Approximate values from a learned model:

monoclinic lanthanum tungsten nitride (C2/c, No. 15), (20$\bar{1}$) face | ML-DFT (PBEsol) | ionization energy: 4.66 eV
monoclinic Hf$_{3}$O$_{3}$N$_{2}$ (Cm, No. 8), (11$\bar{2}$) face, from the bulk band edges | ML-hybrid DFT (HSE06) | ionization energy: 6.39 eV
AlGaN (Al fraction 0.5)/In$_{0.25}$Al$_{0.375}$Ga$_{0.375}$N heterojunction on Al$_{0.75}$Ga$_{0.25}$N(10$\bar{1}$0) | ML-HSE06 with spin–orbit coupling (remark: this method failed a lab check) | conduction band lineup (In$_{0.25}$Al$_{0.375}$Ga$_{0.375}$N measured from Al$_{0.5}$Ga$_{0.5}$N): -0.85 eV
In$_{0.1875}$Al$_{0.3125}$Ga$_{0.5}$As/AlAs heterojunction on GaSb(110) | ML-HSE06 with spin–orbit coupling (remark: this method failed a lab check) | conduction band lineup (AlAs measured from In$_{0.1875}$Al$_{0.3125}$Ga$_{0.5}$As): 0.53 eV